Rough figures, taken from calculations and perturbed at random.

Result for Ia-3 Mg3P2(110) on F-43m ZnTe(110), approximate r²SCAN+rVV10 level, work of separation: 1.60 J/m^2.
The approximate r²SCAN prediction for the relative energy for Ga-site substitution in the fourth GaSb atomic layer (main interface site = 0) of the Zn-on-Ga substitutional defect at the interface of InAs on (001)-oriented GaSb (1.33×10¹⁴ per cm²) is about 0.00 eV.
This section concerns magnesium substituted for aluminum or gallium at the interface between AlN and the GaN(0001) substrate (2.85×10¹⁴ per cm²), whose impurity transfer energy from bulk GaN to bulk AlN in approximate r²SCAN is about 0.2 eV.
Approximate r²SCAN (Ansatz, on a learned potential's structure, mesh ang: 32) per-defect segregation energy for Mo Σ3(111) GB + V_Mo (loose site, 2× cell): about -2.78 eV.
